VTiLi2OF7(10-1) surface in P21, from the bulk band edges by ML-r²SCAN+rVV10 → VBM depth below vacuum 5.82 eV